Machine-learning estimates for real and hypothetical materials (not first-principles results):

According to ML-r2SCAN, the Ag/Ga2AsP(110) interface has an interfacial energy σ of 0.94 J m⁻².